Approximate values from a learned model for known or invented materials (not simulated directly):

monoclinic BaZnPtTe3(1 0 -1) surface in Pm, #6, from the bulk band edges / ML-HSE06 / ionization energy 4.68 eV
monoclinic strontium orthogermanate(0 1 0) surface in P21/c, #14, from the bulk band edges / ML-HSE06 / ionization energy 5.56 eV
tetragonal Lu2WO6(1 1 0) surface in P42/mnm, #136, from the bulk band edges / ML-HSE06 / ionization energy 8.14 eV
tetragonal Mg3ZrTi2In6N12(1 1 0) surface in P43, #78, from the bulk band edges / ML-HSE06 / ionization energy 5.13 eV
ThCd6Cu2Se5S4 in P1, (-311) surface, from the bulk band edges / ML-HSE06 / ionization energy 5.98 eV
cubic strontium magnesium tungstate(1 1 0) surface in Fm-3m, #225, from the bulk band edges / ML-r²SCAN / ionization energy 6.41 eV
monoclinic SrSe2F10(0 0 1) surface in C2/c, #15, from the bulk band edges / ML-r2SCAN+rVV10 / ionization energy 8.36 eV
CsTlCoBr4 in P21/m, (010) surface, from the bulk band edges / ML-r2SCAN+rVV10 / ionization energy 6.38 eV
CaSbAsO6 in P-31c, (0001) surface, from the bulk band edges / ML-r²SCAN / ionization energy 5.47 eV
orthorhombic Zn4SiGe3P8(1 0 1) surface in Fddd, #70, from the bulk band edges / ML-r²SCAN / ionization energy 5.20 eV
BiMn3Se3 in P212121, (001) surface, from the bulk band edges / ML-HSE06 / ionization energy 5.78 eV
monoclinic YSe3(1 0 -1) surface in P21/m, #11, from the bulk band edges / ML-HSE06 / ionization energy 5.73 eV
monoclinic MnBO4·H2O(1 0 0) surface in C2/c, #15, from the bulk band edges / ML-HSE06 / ionization energy 8.11 eV
beta-calcium metaphosphate(0 1 0) surface, from the bulk band edges / ML-HSE06 / ionization energy 10.57 eV
LaSeF in P4/nmm, (001) surface, from the bulk band edges / ML-HSE06 / ionization energy 6.69 eV
monoclinic RbGa2P5O16(0 0 1) surface in Pc, #7, from the bulk band edges / ML-r²SCAN / ionization energy 8.23 eV